ML-r2SCAN with HSE06 band edges predicts that P vacancy in Ga7InP8 (space group F-43m) (remark: further charges may be stable) has a charge-state transition level (0/−1) referenced to the VBM of 1.2 eV.
ML-DD-RSH-CAM gives O on the C site in Sm₂O₂(CO₃) (space group #15) (remark: further charges may be stable; 4f levels left out) a charge-state transition level (0/−1) referenced to the VBM of 3.8 eV.
ML-r2SCAN+rVV10 with HSE06 band edges gives Li on Fe's site in FeSe2 (space group P-421m) (remark: further charges may be stable) a charge-state transition level (0/−1) referenced to the VBM of 0.5 eV.
ML-HSE06 gives Al at the Hf position in ferroelectric orthorhombic HfO₂ (remark: further charges may be stable) a charge-state transition level (0/−1) referenced to the VBM of 0.9 eV.